Approximate values from a learned model for known or invented materials (not first-principles results):

Compound  Symmetry  Case  Theory  Result
tetragonal CdSnAs2(110)/tetragonal BaCu2O2(100)  -  -  ML-r2SCAN+rVV10  interface dipole barrier 1.32 eV
Si2Te2Se  No. 164  -  ML-r2SCAN+rVV10  plasma frequency along the direction where it is lowest 1.94 eV
calcium manganese silver nitride Ca2MnAgN  No. 123  -  ML-r²SCAN  Fermi-level density of states 0.367 per eV per atom
lithium cobalt ruthenium fluoride LiCoRuF6  No. 163  -  ML-r2SCAN+U  Curie-Weiss temperature θ_CW -12 K
silver sodium bromide Ag4NaBr5  No. 166  -  ML-r2SCAN+rVV10  electron effective mass in the ab plane 0.250 m0
CuCr2TeO6  Cm  -  ML-r2SCAN and HSE06  maximum thickness-shear electromechanical coupling coefficient k² 5.5 %
lanthanum cobalt aluminum oxide LaCo2AlO5  No. 15  calculated at 300 K  ML-r²SCAN  percentage contribution of four-phonon processes to the scattering of heat-carrying phonons 11.4
FeNi6Sn5 intermetallic  No. 123  -  ML-r²SCAN  maximum on-site magnetic moment 2.98 μ_B
Co8V8Nb3Ta2Zr3  No. 166  -  ML-r²SCAN  ε″ (interband, 2 eV) 33.9
BaSbCuSe3  No. 148  calculated at 300 K  ML-r2SCAN+rVV10  percentage contribution of four-phonon processes to the scattering of heat-carrying phonons 14.7
cesium thallium copper oxide CsTlCu2O2  No. 81  -  ML-r2SCAN+U and HSE06  maximum longitudinal piezoelectric voltage coefficient 54 mV m/N
Ga4In2Sc4Cs2As9P  No. 15  -  ML-r²SCAN  cell volume per atom 25.8 Å^3/atom